These calculated values have been blurred a little, so none is exact

- 4H-SiC, vacancy of Si next to interstitial F: approximate HSE06 (remark: v_Si–F_i(+1) can rearrange into a lower defect; v_Si–F_i can rearrange into a lower defect; v_Si can rearrange into a lower defect) association energy for v_Si(0) + F_i(+1) → v_Si–F_i(+1) 3.72 eV
- monoclinic HfO2, nearest-neighbor pair of substitutional zirconium on the hafnium sublattice and a F_O substitution: approximate HSE06 charge-conserving binding energy for F_O(0) + Zr_Hf(0) → F_O–Zr_Hf(0) 0.59 eV